Estimated by a model fitted to DFT

crystal & space group & system & theory & result \\
\hline
ZrO2 & - & Co interstitial, q = +3, tetragonal & estimated r2SCAN & migration energy 2.73 eV \\
ZnS & F-43m & Ta on the Zn site paired with a Zn vacancy carrying total charge +1, zinc-blende & ML-predicted r2SCAN & energy barrier for diffusion (excluding formation) 1.77 eV \\
silicon & - & diffusing Sb interstitials, q = -1 & surrogate r2SCAN & energy barrier for diffusion (excluding formation) 0.85 eV \\
MgO & - & Ti substituting Mg and migrating via a Mg vacancy [-1], rock-salt & ML-HSE06 & migration barrier 2.65 eV \\